Machine-learning estimates, not calculations

| crystal | theory | work of separation (WoS) [J m-2] |
|---|---|---|
| orthorhombic BaPd (111)/tetragonal Nb3Si2 (111) | ML-predicted r2SCAN+rVV10 | 2.14 |
| cubic HoTl (110)/orthorhombic NiSi (011) | ML-predicted r2SCAN+rVV10 | 2.77 |